Values estimated by a neural network for possibly hypothetical materials (not calculations)

ML-r2SCAN, from the Fermi surface run on NaHf₂Zr₄As₃Te₆ (C2/m, #12) finished: mean plasma frequency = 3.2 eV